Estimates from a network trained on simulations for real and hypothetical materials.

Within ML-r2SCAN+rVV10, amorphous HfPOxNy (Hf:P = 51:49, O:N = 50:50) (remark: a learned potential made the glass) is found to have a density of 6.50 g/cm³.